Machine-learning estimates (not simulated directly)

When the (011) surface of Na(O2)2 (space group P-1) is calculated with ML-DFT-r2SCAN, the E_vac − E_VBM is 5.50 eV.